Rough figures, taken from calculations and perturbed at random

Calculations on a titanium–phosphorus defect pair (Ti_Si–P_C) in 4H-SiC with approximate HSE06 yield a binding energy Eb (P_C⁺¹ + Ti_Si⁰ ⇌ (P_C–Ti_Si)⁺¹, energy cost of separating the pair) of 0.82 eV.
Calculations on a hydrogen–vacancy defect pair (H_i–V_O) in bixbyite Sc2O3 with approximate HSE06 (remark: the atom fills the vacancy) yield a trap level Et − Ev (+1/0) of 4.78 eV.
With approximate HSE06, we obtain for In on Cd's site next to a vacancy of Cd in zinc-blende CdTe [F-43m] a binding energy Eb (In_Cd⁺¹ + V_Cd⁰ ⇌ (In_Cd–V_Cd)⁺¹, energy cost of separating the pair) of 0.14 eV.
With approximate HSE06, we obtain for a lithium–beryllium defect pair (Li_i–Be_Ga) in ZB GaAs a binding energy Eb (Be_Ga⁻¹ + Li_i⁺¹ ⇌ (Be_Ga–Li_i)⁰, energy cost of separating the pair) of 0.6 eV.
With approximate HSE06, we obtain for a vacancy–carbon defect pair (V_B–C_B) in h-BN [P63/mmc, No. 194] a trap level Et − Ev (0/-1) of 2.61 eV.
With approximate r²SCAN, we obtain for chlorine diffusing interstitially in rhombohedral LiTaO3 (charge state +1) a migration barrier for 3D diffusion of 0.97 eV.
Calculations on a titanium–strontium defect pair (Ti_Hf–Sr_Hf) in m-HfO2 with approximate HSE06 (remark: the host may rearrange around Sr_Hf–Ti_Hf(+1); a lower state of Sr_Hf–Ti_Hf(+1) may be missing; the host may rearrange around Sr_Hf(+1)) yield a binding energy Eb (Sr_Hf⁺¹ + Ti_Hf⁰ ⇌ (Sr_Hf–Ti_Hf)⁺¹, energy cost of separating the pair) of 0.42 eV.
Calculations on zinc diffusing interstitially in garnet Y3Al5O12 (charge state +2) with approximate HSE06 yield a migration barrier for 3D diffusion of 1.11 eV.